At the ML-HSE06 level, Al2O2Po [Pnma, #62] shows an estimated band gap of 1.37 eV.
According to ML-r2SCAN+rVV10, LaIF2 [P2_1/m, #11] has an electron effective mass of 20.3 m_e.
At the ML-r2SCAN level, Hf2Co2SbAs [I-42d, #122] shows a static dielectric constant of 24.4.
At the ML-r2SCAN with HSE06 band edges level, As vacancy in Sr2ScAsSe5 [Cmc21] (in the growth that favours it most) (remark: further charges may be stable) shows a formation energy with Fermi level in mid gap of 0.51 eV.